Formula & Symmetry & System & Method & Specific surface energy [J m⁻²] \\
\hline
In3S3Sb & R3m, No. 160 & (11-20) slab & ML-r2SCAN+rVV10 & 0.46 \\
Ni2STe8V & P21/m, No. 11 & (12-2) slab & ML-r2SCAN+rVV10 & 0.34 \\
KO3V & C2/c, No. 15 & (110) slab & ML-r2SCAN+rVV10 & 0.36 \\
K2SnF6 & P-3m1 & (0001) surface & ML-r²SCAN & 0.20 \\